# Surrogate-model predictions for real and hypothetical materials (not calculations)

* Ni6BaO8 in Immm: ML-r2SCAN+U+rVV10 maximum local magnetic moment 1.66 μ_B
* Li4Al3Si3O12Br in P-43n: ML-r2SCAN meta-GGA polaron binding energy for electrons 165 meV